K₃ThCl₇ (Cm, no. 8), at 300 kelvin by ML-r2SCAN+rVV10 -> thermal diffusivity due to phonons 0.37 mm²/s
Ge2InSiTeS3 (Cm), at 300 K by ML-DFT (r2SCAN) -> thermal diffusivity due to phonons 1.0 mm²/s
MgAl₃GeN₅ (Pc, no. 7), at 300 kelvin by ML-DFT (r2SCAN) -> thermal diffusivity due to phonons 36 mm²/s
Gd₃InFe₂O₉ (R3c, no. 161), at 300 kelvin by ML-DFT (r2SCAN) -> thermal diffusivity due to phonons 1.2 mm²/s